Machine-learning estimates, not calculations

I41/amd YVO4(100) on Pnma Sn2S3(001) by estimated r²SCAN+rVV10 -> work of separation (WoS) 0.3 J/m^2
P63/mmc Ti2AlC(0001) on P4/nmm BiOCl(001) by estimated r²SCAN+rVV10 (remark: this method failed a lab check: work of separation) -> work of separation (WoS) 2 J/m^2